Estimates for ideal, clean interfaces

1. cubic BaO(100)/tetragonal BaCu2O2(001): ML-predicted r2SCAN+rVV10 work of separation W_sep 1.62 J m-2
2. tetragonal Hf3Si2(100)/β-Co(111): ML-predicted r2SCAN+rVV10 work of separation W_sep 3.69 J m-2
3. orthorhombic perovskite SrRuO3(010)/cubic GaAs(100): ML-predicted r2SCAN+rVV10 (remark: this method failed a lab check: work of separation) work of separation W_sep 2.03 J m-2
4. rhombohedral RbLaS2(10-14)/cubic BaF2(110): ML-predicted r2SCAN+rVV10 work of separation W_sep 0.71 J m-2
5. cubic HoTl(110)/body-centered cubic Mo(100): ML-predicted r2SCAN+rVV10 work of separation W_sep 3.47 J m-2
6. cubic ZrRu(111)/tetragonal Co2B(211): ML-predicted r2SCAN+rVV10 work of separation W_sep 4.29 J m-2
7. hexagonal Mg(10-11)/orthorhombic Ba3P4(110): ML-predicted r2SCAN+rVV10 (remark: this method failed a lab check: work of separation) work of separation W_sep 0.78 J m-2
8. Pm-3m ScAl3(100) on Pm-3m ScRh3(100): ML-predicted r2SCAN+rVV10 work of separation W_sep 6.45 J m-2
9. Fd-3m TiW(100) [bcc (100)] on Cmcm YGe(111): ML-predicted r2SCAN+rVV10 work of separation W_sep 2.84 J m-2
10. hexagonal Co(10-10)/NaCl-type TmN(100): ML-predicted r2SCAN+rVV10 (remark: this method failed a lab check: work of separation) work of separation W_sep 2.26 J m-2
11. Ir(111)/Nb-ended NbB2(0001) (aluminium diboride structure): ML-predicted r2SCAN+rVV10 (remark: this method has passed no lab check, and failed one on pairs that react) work of separation W_sep 6.34 J m-2
12. MAX-phase Ti2GaN(0001)/B2 TmTl(100): ML-predicted r2SCAN+rVV10 work of separation W_sep 3.37 J m-2
13. tetragonal BiOCl(001)/hexagonal BaAgP(10-10): ML-predicted r2SCAN+rVV10 work of separation W_sep 0.36 J m-2
14. hexagonal Co(10-11)/tetragonal CuAu(101): ML-predicted r2SCAN+rVV10 work of separation W_sep 3.31 J m-2
15. P6/mmm NdGa2(0001) on Fm-3m GeTe(110): ML-predicted r2SCAN+rVV10 (remark: this method failed a lab check: work of separation) work of separation W_sep 1.9 J m-2
16. CuAu(101)/Mo5Si3(101) (W5Si3 structure): ML-predicted r2SCAN+rVV10 (remark: this method has passed no lab check, and failed one on pairs that react) work of separation W_sep 3.07 J m-2
17. hexagonal MoP(10-11)/cubic LaSb(100): ML-predicted r2SCAN+rVV10 work of separation W_sep 1.9 J m-2
18. P63/mmc Ti(10-10) on Fm-3m Pt(100): ML-predicted r2SCAN+rVV10 work of separation W_sep 6.47 J m-2
19. hexagonal MoN(10-10)/monoclinic Gd3BiO3(100): ML-predicted r2SCAN+rVV10 (remark: this method failed a lab check: work of separation) work of separation W_sep 2.1 J m-2
20. Pm-3m Cu3Au(100) on I41/a CaWO4(001): ML-predicted r2SCAN+rVV10 (remark: this method failed a lab check: work of separation) work of separation W_sep 0.84 J m-2
21. P63/mmc Ru(10-11) on Pna21 MgSiN2(100): ML-predicted r2SCAN+rVV10 (remark: this method failed a lab check: work of separation) work of separation W_sep 2.84 J m-2
22. cubic LaZn(110)/tetragonal TiAl(110): ML-predicted r2SCAN+rVV10 work of separation W_sep 2.28 J m-2
23. monoclinic Ta2Te3(20-1)/orthorhombic Ag2BaSnS4(010): ML-predicted r2SCAN+rVV10 (remark: this method failed a lab check: work of separation) work of separation W_sep 0.29 J m-2
24. P42/mnm MoO2(100) on P63mc MoN(11-20): ML-predicted r2SCAN+rVV10 work of separation W_sep 2.6 J m-2
25. CuAu-type NbIr(101)/trigonal GeO2(10-11): ML-predicted r2SCAN+rVV10 (remark: this method failed a lab check: work of separation) work of separation W_sep 2.67 J m-2
26. La(001)/BaF2(110) (fluorite structure): ML-predicted r2SCAN+rVV10 (remark: this method failed a lab check: a work of adhesion's change between two substrates) work of separation W_sep 0.67 J m-2
27. orthorhombic ScSi(010)/orthorhombic ScGe2(001): ML-predicted r2SCAN+rVV10 work of separation W_sep 2 J m-2
28. cubic InSb(110)/NaCl-type HoN(100): ML-predicted r2SCAN+rVV10 work of separation W_sep 0.55 J m-2
29. cubic NdSe(100)/orthorhombic KCuO2(010): ML-predicted r2SCAN+rVV10 (remark: this method failed a lab check: work of separation) work of separation W_sep 1.75 J m-2
30. tetragonal Zr2Ni(110)/tetragonal WSi2(110): ML-predicted r2SCAN+rVV10 work of separation W_sep 4.09 J m-2
31. La(111) on ZnWO4(010) (wolframite structure): ML-predicted r2SCAN+rVV10 (remark: this method failed a lab check: a work of adhesion's change between two substrates) work of separation W_sep 1.84 J m-2
32. cubic LiZn(100)/orthorhombic RuP2(101): ML-predicted r2SCAN+rVV10 (remark: this method failed a lab check: work of separation) work of separation W_sep 2.49 J m-2